Q: What does ML-DFT-r2SCAN give for La8Al2FeCo8 [P6_3/mmc, hexagonal]?
A: The plasma frequency is 1.73 eV.

Task: estimate the ML-DFT-HSE06 result for AgCu2InF8 [I-4].
Answer: high-frequency dielectric constant 2.67

Q: What does ML-r2SCAN+rVV10 give for SnS (010) (Cmcm) covered by NaF (100) (remark: this method failed a lab check)?
A: The ideal work of separation is 0.26 J m⁻².

Q: What does ML-DFT-r2SCAN give for La2Y2Mg2Hg2O9 [C2221]?
A: The hole mass is 1.63 m_0.

Task: estimate the ML-DFT-r2SCAN result for an amorphous SiO2/HfO2 gate stack with 75% Y–25% Sr oxide dipole layer (remark: a learned potential made the glass; this method failed a lab check; the HfO2 is largely crystalline).
Answer: threshold-voltage change (ΔV_TH) -0.636 V

Q: What does ML-DFT-r2SCAN give for Zr7Sc2TiZn10 [Amm2]?
A: The plasma frequency is 2.11 eV.

Task: estimate the ML-r2SCAN+rVV10 with HSE06 band edges result for a Te-site vacancy in Cs6Si3Sn3Te4Se8 [P2_1/c, monoclinic] (in the growth limit that most favours this defect) (remark: further charges may be stable).
Answer: formation energy for E_F in the middle of the band gap 1.05 eV

Q: What does an ML model of a dielectric-dependent hybrid+SOC give for β-AlIn0.25Ga0.75O3/β-In2O3 on β-Al0.75Ga1.25O3(001) (remark: this method failed a lab check)?
A: The E_v(β-AlIn0.25Ga0.75O3) - E_v(β-In2O3) is -0.58 eV.

Task: estimate the ML-r2SCAN0 result for Li2AlSi24Sb48O4 [P1, triclinic].
Answer: E_f -0.13 eV atom⁻¹

Q: What does ML-DFT-r2SCAN give for the (10-10) surface of Hf3Ti3Ir26 [P-6]?
A: The O adsorption energy (r2SCAN) is -1.10 eV.

Q: What does ML-r2SCAN+rVV10 give for ZrO2/HfO2/Bi2O3-doped SiO2 glass (12.2 mol% ZrO2, 7.1 mol% HfO2 and 1.5 mol% Bi2O3) (remark: a learned potential made the glass)?
A: The modulus of elasticity in tension is 66 GPa.

Q: What does ML-r2SCAN+D3 give for Te79As15Sb6 glass (remark: a learned potential made the glass)?
A: The predicted bandgap energy with band tails omitted is 0.87 eV.

Q: What does ML-DFT-r2SCAN give for amorphous Al87Ti8Zr5 oxide (remark: a learned potential made the glass)?
A: The static k value is 10.3.

Q: What does ML-DFT-HSE06 give for CaCdSi2O6 [C2/c]?
A: The E_f is -2.70 eV atom⁻¹.

Q: What does ML-DFT-r2SCAN give for amorphous In62Cr25Ti13 oxide (remark: a learned potential made the glass)?
A: The static k value is 17.9.

Task: estimate the ML-r2SCAN+U, with HSE06's ε∞ result for La2Lu2Cu2TiO10 [P2_1/c, monoclinic].
Answer: static dielectric constant ε_0 28.7